Rough figures, taken from calculations and perturbed at random.

Checked the approximate r2SCAN Gibbs energy of GB segregation for the P impurity in Ni at T = 450 K and got about -0.8 eV.
The approximate r2SCAN data give the highest saddle-point energy for solute jumps for Ni migration by the vacancy mechanism in TaN (P-6m2, WC-type, on Ta's site, paired with a vacancy of Ta) as about 1.79 eV.
Method: approximate HSE06; property: migration energy along [0 0 1]; structure: interstitial Cr diffusion in rhombohedral aluminium oxide (Al2O3) (R-3c, corundum, charge state +3, unpaired electrons: 3) (remark: 1 of the search's elastic bands or relaxations gave no result, which could hide a lower path); value: 3.5 eV.
The hole barrier from CaWO4 into YCuO2 obtained with approximate r²SCAN+rVV10 with HSE06 band edges for I41/a CaWO4(001) on P63/mmc YCuO2(10-10) is about -2.90 eV.
Applied to GaAs0.875P0.125/AlAs0.75P0.25 on GaAs0.875P0.125(001), approximate HSE06 with spin–orbit coupling gives the hole barrier from GaAs0.875P0.125 into AlAs0.75P0.25 as 0.80 eV.
For an oxygen divacancy (V_O–V_O) in monoclinic hafnium zirconate (HfZrO4) (Pc, ordered alloy phase), approximate HSE06 gives the transition level (4+/2+) below E_c as 1.6 eV.
Modelling Te in Pd at 700 K with approximate r2SCAN, one finds that the Gibbs energy of GB segregation is about -0.7 eV.
For W migration by the interstitial mechanism in SnO2 (P42/mnm, rutile, charge +3, unpaired electrons: 1) (remark: r2SCAN's barrier changed by +0.36 eV from the smaller supercell to the larger, so it may not be converged in the cell's size; In r2SCAN, at the lowest form, a mostly filled level lies 0.40 eV above the host's conduction edge, so with that method's gap the defect may not hold this charge there), the migration energy barrier E_m parallel to the (0 0 1) plane expected from approximate r2SCAN is 1.63 eV.
For the Gibbs energy of GB segregation of the Sc impurity in Ti at T = 450 K, approximate r2SCAN yields -0.16 eV.
